Estimates, from a fitted model

# ML-estimated energy of formation [eV/atom]; ML-estimated linear thermal expansion coefficient [10⁻⁶ K⁻¹]
Sb<sub>2</sub>Sr<sub>3</sub> (#206): -1.1 17
Sn0.997Se0.96S0.04: -0.45 16
Ni<sub>3</sub>Pt<sub>2</sub>: -0.09 12
Ge2V2O: -1.0 12
Dy<sub>3</sub>O<sub>6</sub>Sm: -3.9 9
Ag<sub>3</sub>BiF<sub>10</sub>Ru: -1.8 17
AuCu<sub>3</sub>Se<sub>2</sub>: -0.16 13
PTa<sub>7</sub>: -0.30 6.7